According to ML-r2SCAN+rVV10 with HSE06 band edges, Co(0001) on HfSiO4(100) (zircon structure) has a ΦBn of 2.77 eV.